Machine-learning estimates, not calculations

estimated r2SCAN+rVV10 gives a film of CoAl (100) on AgCuS (010) (remark: this method failed a lab check: work of separation) a work per unit area to separate the interface into two free surfaces of 3.46 J m⁻².
estimated r2SCAN+rVV10 predicts that a film of Y5Si3 (10-10) on NbSe3 (001) has a work per unit area to separate the interface into two free surfaces of 2.37 J m⁻².
estimated r2SCAN+rVV10 predicts that a film of WSi2 (110) on tetragonal BaTiO3 (210) (remark: this method failed a lab check: work of separation) has a work per unit area to separate the interface into two free surfaces of 1.75 J m⁻².
estimated r2SCAN+rVV10 predicts that La(111) on MoB(110) (α-MoB structure) (remark: this method has passed no lab check, and failed one on pairs that react) has a reversible work per unit area to separate the interface into two free surfaces of 3.06 J m⁻².